Output of a DFT surrogate for possibly hypothetical materials (not first-principles results).

We ran ML-RPBE on the (010) surface of La2NiRuO6 (P2_1/c, #14) and found that its RPBE adsorption energy of H is -0.72 eV. We ran ML-r2SCAN+U+rVV10 and HSE06 on K4Ti2Mn2V4O13 (P2) and found that its electronic dielectric constant is 4.51. When CuNbPtS4 (I-4, #82) is calculated with ML-optB86b-vdW, the formation energy is -0.55 eV atom⁻¹. When single-layer phosphorene in contact with Ru(0001) is calculated with ML-r2SCAN+rVV10, the unrelaxed work of separation W_sep is 3.80 J m-2. When P on O's site in Ba3MgPtO6 (R-3c) (in the growth that favours it most) is calculated with ML-r2SCAN with HSE06 band edges (remark: further charges may be stable), the formation energy with the Fermi level at midgap is 6.98 eV. We ran ML-r2SCAN+rVV10 on Cu2Ge2Te3 (P1, #1) and found that its formation energy is -0.04 eV atom⁻¹. When BaPtI4O12 (Im-3m, #229) (temp. 300 K) is calculated with ML-r2SCAN meta-GGA, the lattice thermal conductivity κ_l in the absence of isotopic disorder is 1.70 W m-1 K-1. We ran ML-r2SCAN+rVV10 on the hexagonal C(0001)/Mn5Si3-type Ti5Si3(0001) interface (remark: this method failed a lab check) and found that its ideal work of separation (W_sep) is 1.38 J m-2. We ran ML-r2SCAN+rVV10 with HSE06 band edges on a Co(0001) coating on rutile-type ZnF2(110) and found that its n-type barrier height is 1.70 eV. We ran ML-HSE06 hybrid DFT on RaYSiP3O12 (P2_1/c, #14) and found that its predicted energy gap is 7.31 eV. When amorphous silicon lanthanum strontium oxynitride (Si0.68La0.27Sr0.05O1.556N0.173) is calculated with ML-HSE06 hybrid DFT (remark: a learned potential made the glass), the predicted E_g including tail states is 4.94 eV. We ran ML-r2SCAN meta-GGA on Na in Ag at 550 K and found that its Gibbs free energy of grain boundary segregation is -0.26 eV. When the (110) surface of AlP (aluminium phosphide) (Fm-3m, #225) is calculated with ML-RPBE, the RPBE adsorption energy of H is 0.08 eV. When single-layer MoTe2 in contact with RuAl(110) is calculated with ML-r2SCAN+rVV10 with HSE06 band edges (remark: this method failed a lab check), the n-type barrier height is 0.68 eV. When Mg and Zn on each other's sites in ordered Mg0.75Zn0.25Se (P-43m, #215) (charge: 0) is calculated with ML-r2SCAN+rVV10, the energy cost of swapping two nearby atoms is -0.07 eV. We ran ML-r2SCAN+rVV10 on a-Hf0.71B0.17Zr0.12O1.92 (remark: a learned potential made the glass) and found that its E-modulus is 137 GPa.